# Approximate values from a learned model

Task: estimate the ML-hybrid DFT (HSE06) result for MoYON2 in P1, triclinic.
Answer: predicted E_gap 0.6 eV

Q: What does ML-r2SCAN+U and HSE06 give for SrGe14FeO16 in Pmmm, orthorhombic?
A: The total (electronic + ionic) dielectric constant is 14.

Task: estimate the ML-hybrid DFT (HSE06) result for Ta2Mn3O8 in C2/c, monoclinic.
Answer: predicted E_gap 4.1 eV

Task: estimate the ML-DFT (r2SCAN) result for a single N ↔ O site swap in Ti2SiN2O2 in P1, triclinic (charge: 0).
Answer: energy required to interchange two atoms on nearby lattice sites -0.3 eV

Task: estimate the ML-r2SCAN+rVV10 result for CdGe3I8 in R-3m, rhombohedral.
Answer: effective mass of electrons 0.4 m0

Task: estimate the ML-r2SCAN+U result for CoAgCaF6 in Pc, monoclinic.
Answer: K_0 65 GPa

Task: estimate the ML-DFT (r2SCAN) result for Pd9Ac8Se12 in I-42d, tetragonal.
Answer: K_0 74 GPa

Task: estimate the ML model of a dielectric-dependent hybrid + spin-orbit coupling result for β-In0.5Ga1.5O3/β-Ga2O3 on β-Al1.25Ga0.75O3(001) (remark: this method failed a lab check).
Answer: VBO (β-In0.5Ga1.5O3 − β-Ga2O3) 0.2 eV

Q: What does ML-DFT (r2SCAN) give for the (11-28) NiMoP2 surface in P6_3/mmc, hexagonal?
A: The surface energy per unit area is 1.7 J/m^2.

Task: estimate the ML-DFT (r2SCAN) result for KGdH4 in I41/amd.
Answer: effective mass of electrons 1.5 m0

Q: What does ML-r2SCAN with HSE06 band edges give for N_i in C4H7N3O2 in P2_1/c, monoclinic (remark: further charges may be stable)?
A: The (+/0) defect level above the top of the valence band is 1.2 eV.

Task: estimate the ML-DFT (r2SCAN) result for a largely disordered Mo3La/a-Al2O3 stack (remark: a learned potential made the glass; this method failed a lab check).
Answer: Φ_m,eff 3.4 eV

Task: estimate the ML-DFT (r2SCAN) result for amorphous C44H25P22N9 (2.013 g/cc) (remark: a learned potential made the glass).
Answer: static dielectric constant 8

Task: estimate the ML-r2SCAN+rVV10 with HSE06 band edges result for the cubic ZnS (110)/SiC (100) [F-43m] interface.
Answer: VBO (ZnS − SiC) -0.3 eV

Task: estimate the ML-hybrid DFT (HSE06) result for Tb5O10Se2Cl3 in C2/m, monoclinic (remark: 4f levels left out).
Answer: predicted E_gap 5.5 eV

Q: What does ML-r2SCAN+rVV10 with HSE06 band edges give for the cubic SrF2 (111)/tetragonal Cu2CdSnTe4 (101) interface?
A: The VBO (SrF2 − Cu2CdSnTe4) is -5.0 eV.

Q: What does ML-DFT (r2SCAN) give for Zn4Sc3Li in Im-3m, cubic?
A: The heat of formation is -0.3 eV per atom.

Q: What does ML-hybrid DFT (HSE06) give for Mg2HgZnS4 in Pmn21?
A: The electronic contribution to the dielectric constant is 4.8.

Q: What does ML-r2SCAN+rVV10 give for amorphous SiO2-ZrO2-Al2O3 (29.7 mol% ZrO2 and 14.3 mol% Al2O3, balance SiO2) (remark: a learned potential made the glass)?
A: The mass density is 3.2 g/cm^3.

Task: estimate the ML-DFT (r2SCAN) result for the (2-1-13) In3ScO3 surface in R-3, rhombohedral.
Answer: surface energy per unit area 0.4 J/m^2

Q: What does ML-r2SCAN with hybrid band edges give for amorphous Si0.7Ge0.3O2 on monolayer MoSe2 (remark: a learned potential made the glass; this method failed a lab check)?
A: The electron injection barrier is 1.8 eV.

Task: estimate the ML-r2SCAN0 result for Hf7Al16NiO40 in P1, triclinic.
Answer: total (electronic + ionic) dielectric constant 13

Q: What does ML-r2SCAN+rVV10 with HSE06 band edges give for the cubic ScAl3 (111)/cubic MgTe2 (100) interface (remark: this method failed a lab check)?
A: The n-type barrier height is 1.1 eV.

Q: What does ML-DFT (r2SCAN) give for IrV2C in P6_3/mmc, hexagonal?
A: The plasma energy ħω_p is 4.8 eV.